These calculated values have been blurred a little, so none is exact

| Crystal | Symmetry | Case | Theory | Remark | Result |
|---|---|---|---|---|---|
| monoclinic HfO₂ | - | pair made of Nb substituting for Hf and Mg substituting for Hf | approximate HSE06 | - | binding energy (positive if they attract) (Mg_Hf(-2) + Nb_Hf(+1) → Mg_Hf–Nb_Hf(-1)) 0.99 eV |
| bulk 2H-WS₂ | - | Gaᵢ migration, 1+ charge state | approximate r2SCAN | r2SCAN's barrier changed by -0.15 eV from the smaller supercell to the larger, so it may not be converged in the cell's size | migration barrier (within the (0 0 1) plane) 1.49 eV |
| wurtzite ZnO | P63mc | Mg on Zn's site next to a vacancy of Zn | approximate HSE06 | - | binding energy (positive if they attract) (Mg_Zn(0) + v_Zn(-2) → Mg_Zn–v_Zn(-2)) 0.28 eV |
| α-quartz SiO2 | P3221 | Al on Si's site next to Mg on Si's site | approximate HSE06 | Al_Si–Mg_Si(-3) may not be converged | transition level above valence band (-2/-3) 5.17 eV |
| alpha-GaN | - | pair made of a N vacancy and a Ga vacancy | approximate HSE06 | - | transition level below conduction band (0/-1) 1.87 eV |
| sapphire (Al₂O₃) | - | pair made of C substituting for Al and C substituting for Al | approximate HSE06 | the host may rearrange around C_Al–C_Al(0); C_Al–C_Al(0) may not be converged | transition level above valence band (+2/0) 2.77 eV |
| 3C-SiC | F-43m | vacancy of C next to a vacancy of C | approximate HSE06 | - | binding energy (positive if they attract) (v_C(+2) + v_C(+2) → v_C–v_C(+4)) -1.08 eV |
| ordered zinc-blende SiGe | - | Taᵢ migration, 1+ charge state, unpaired electrons: 2 | approximate r2SCAN | - | migration barrier (in all three dimensions) 1.62 eV |
| HfSiO4 | I41/amd | N on O's site next to Ti on Hf's site | approximate HSE06 | - | binding energy (positive if they attract) (N_O(+3) + Ti_Hf(0) → N_O–Ti_Hf(+3)) 1.91 eV |
| cuprite Cu₂O | - | pair made of Na substituting for Cu and N substituting for O | approximate HSE06 | - | binding energy (positive if they attract) (between neutral defects) -0.44 eV |
| beta-Ga₂O₃ | - | pair made of Zn substituting for Ga and Be substituting for Ga | approximate HSE06 | - | binding energy (positive if they attract) (Be_Ga(0) + Zn_Ga(-1) → Be_Ga–Zn_Ga(-1)) 0.69 eV |
| wurtzite AlN | #186 | pair made of a N vacancy and Hf substituting for Al | approximate HSE06 | Hf_Al–v_N(+4) may not be converged; at or just beyond a band edge in HSE06 | transition level above valence band (+4/+3) -0.21 eV |
| indium gallium zinc oxide (InGaZnO₄) | #10 | pair made of Hf substituting for In and F substituting for O, chemically ordered alloy | approximate HSE06 | - | binding energy (positive if they attract) (Fermi level at mid-gap) -0.08 eV |
| hafnium zirconium oxide (HfZrO₄) | #7 | pair made of Sc substituting for Hf and Al substituting for Hf, chemically ordered alloy | approximate HSE06 | the host may rearrange around Al_Hf–Sc_Hf(+1); the host may rearrange around Al_Hf–Sc_Hf(0) | transition level below conduction band (+1/0) 5.05 eV |
| magnesium oxide (MgO) | #225 | pair made of Ti substituting for Mg and Sc substituting for Mg | approximate HSE06 | - | binding energy (positive if they attract) (Sc_Mg(0) + Ti_Mg(0) → Sc_Mg–Ti_Mg(0)) 0.34 eV |
| Sc2O3 | Ia-3 | Ga migration by the interstitial mechanism, bixbyite, charge +1 | approximate r2SCAN | - | migration barrier (in all three dimensions) 0.74 eV |